Surrogate-model predictions

Crystal, Symmetry, Case, Theory, Remark, Result
α-quartz SiO2, -, tellurium at an oxygen site next to a potassium atom at an interstitial site, estimated HSE06, shallow levels aren't counted, ε(+1/-1) referenced to the valence band edge 6.06 eV
antiferrodistortive SrTiO3, -, W at a Sr site beside substitutional N on the O sublattice, surrogate HSE06, shallow levels aren't counted, ε(+8/+7) referenced to the valence band edge 0.96 eV
monoclinic HfO2, P21/c, "interstitial Fe next to interstitial vanadium (V, which isn't a vacancy)", ML-HSE06, shallow levels aren't counted, (0/1−) acceptor level above the valence band 4.77 eV
zinc-blende InP, -, Ta substituting for In paired with interstitial Na, ML-HSE06, shallow levels aren't counted, "+2/+1 level, VBM-referenced 0.79 eV"
bixbyite Y2O3, -, germanium atom occupying an yttrium site next to tungsten on the yttrium site, ML-predicted HSE06, shallow levels aren't counted, -3/-4 thermodynamic level (from VBM) 5.59 eV
beta-Si3N4, -, nearest-neighbour configuration of the C interstitial and Be at a site normally held by Si, estimated HSE06, shallow levels aren't counted, ε(+2/+1) − E_V 0.31 eV
hexagonal GaN, -, nearest-neighbor pair of Li replacing a Ga atom and La on the Ga site, ML-HSE06, shallow levels aren't counted, transition level above valence band (+1/0) 0.84 eV
"crystalline InGaZnO4, with Ga and Zn ordered in rows", -, Hf_Ga-O_i complex, ML-predicted HSE06, shallow levels aren't counted, location of ε(+1/-1) above the valence band edge 2.18 eV
θ-Al2O3, -, nearest-neighbor pair of a zirconium atom occupying an aluminum site and selenium at an oxygen site, ML-HSE06, shallow levels aren't counted, transition level above valence band (+2/+1) 0.89 eV
β-Ga2O3, -, nearest-neighbor pair of a Zn_Ga substitution and an In_Ga substitution, ML-estimated HSE06, shallow levels aren't counted, ε(+1/0) referenced to the valence band edge 0.65 eV
wurtzite AlN, P63mc, As at a N site paired with a vacant N site, surrogate HSE06, shallow levels aren't counted, +2/+1 ionization level above the VBM 1.09 eV
hexagonal La2O3, -, 1NN complex of an interstitial Na atom with the Zn_La substitutional defect, ML-HSE06, shallow levels aren't counted, transition level above valence band (0/-2) 4.65 eV
silicon, -, C_i interstitial next to a Si interstitial, estimated HSE06, shallow levels aren't counted, +1/0 level relative to the VBM 0.57 eV
bulk hexagonal BN, -, nearest-neighbour pair of substitutional P on the B site and P on the N sublattice, ML-predicted HSE06, shallow levels aren't counted, position of the -1/-2 level above the VBM 5.45 eV
bulk 2H-MoS2, -, Be_Mo-N_S pair, estimated HSE06, shallow levels aren't counted, position of the -2/-3 level above the VBM 1.14 eV
monoclinic ZrO2, -, B_Zr-Ti_Zr complex, ML-predicted HSE06, shallow levels aren't counted, transition level above valence band (0/-1) 1.04 eV
rock-salt MgO, -, substitutional scandium on the magnesium sublattice paired with interstitial cobalt, surrogate HSE06, shallow levels aren't counted, transition level above valence band (+2/+1) 4.77 eV
rutile SnO2, -, Al on Sn's site next to Cu on Sn's site, ML-predicted HSE06, shallow levels aren't counted, 0/-1 charge-state transition energy above the VBM 1.11 eV
argutite (GeO2), -, substitutional antimony on the germanium sublattice beside carbon replacing an oxygen atom, ML-estimated HSE06, shallow levels aren't counted, +7/+5 charge-state transition energy above the VBM 0.13 eV
bixbyite In2O3, Ia-3, S_O-O_i pair, ML-predicted HSE06, shallow levels aren't counted, transition level above valence band (+2/0) 2.06 eV
Si2N2O, Cmc21, "extra, interstitial copper atom beside the nitrogen vacancy", ML-predicted HSE06, shallow levels aren't counted, E(+2/+1) − E_VBM 1.57 eV
3C-SiC, -, Be_Si-H_i pair, ML-predicted HSE06, shallow levels aren't counted, 0/-1 thermodynamic level (from VBM) 0.45 eV
wurtzite ZnO, P63mc, Na on the Zn sublattice and K at a site normally held by Zn on neighbouring sites, estimated HSE06, shallow levels aren't counted, ε(0/-2) above the valence band maximum 0.79 eV
cubic diamond (C), -, "nearest-neighbor pair of an extra, interstitial Co atom and substitutional Ge on the C sublattice", surrogate HSE06, shallow levels aren't counted, 0/-1 level relative to the VBM 4.41 eV